Estimates for ideal, clean interfaces

Crystal, Theory, Remark, Work of separation [J/m²]
R-3m Ba3As2O8(0001) on P-3m1 MgCl2(0001), surrogate r2SCAN+rVV10, -, 0.23
P63/mmc Re(0001) on P63/mmc Nb2AlC(0001), surrogate r2SCAN+rVV10, -, 5.51
Pt2Si(101) [I4/mmm]/MnIr(110) [P4/mmm] interface, surrogate r2SCAN+rVV10, -, 3.71
WB(001) [I41/amd]/IrGe4(0001) [P3121] interface, surrogate r2SCAN+rVV10, -, 2.75
LaCd(110) [Pm-3m]/SrNbO3(010) [Pnma] interface, surrogate r2SCAN+rVV10, -, 1.66
CuAl(11-2) [C2/m]/Ni3Si(110) [Pm-3m] interface, surrogate r2SCAN+rVV10, -, 4.47
Pnma Ir3Si4(100) on R3m NiS(11-20), surrogate r2SCAN+rVV10, -, 1.75
MoO2(100) [P21/c]/Bi2O3(010) [P21/c] interface, surrogate r2SCAN+rVV10, this method failed a lab check: work of separation, 0.77
Nb(100) [Im-3m]/Ca3AsN(100) [Pnma] interface, surrogate r2SCAN+rVV10, this method failed a lab check: work of separation, 1.66
ZnSnAs2(110) [I-42d]/Cu2SiS3(010) [Cc] interface, surrogate r2SCAN+rVV10, -, 0.49
NbIr3(100) [Pm-3m]/C(100) [Fd-3m] interface, surrogate r2SCAN+rVV10, this method failed a lab check: work of separation, 5.97
P63/mmc ZrNi3(10-10) on P-3c1 Mg4Nb2O9(0001), surrogate r2SCAN+rVV10, this method failed a lab check: work of separation, 1.78